Ba2SrO3 in Fddd
functional: ML-r²SCAN
electronic permittivity by r2SCAN: 3.8

LaTaO4 in I41/a
functional: ML-r²SCAN
electronic permittivity: 4.1

Na3Y2PuS6 in C2/m
functional: ML-r²SCAN
electronic permittivity by r2SCAN: 4.9

Sc2AlV3O12 in Pnc2
functional: ML-HSE06
electronic permittivity: 4.3

Bi2Ge3Se6 in R-3m
functional: ML-r²SCAN
electronic permittivity by r2SCAN: 26

ordered AlGe0.5Si0.5Te3 in P-1
functional: ML-r²SCAN
electronic permittivity by r2SCAN: 9

LuY(PO4)2 in I-4m2
functional: ML-r²SCAN
electronic permittivity: 3.1

RbMn2Br5 in P4/nmm
functional: ML-HSE06
electronic permittivity: 3.3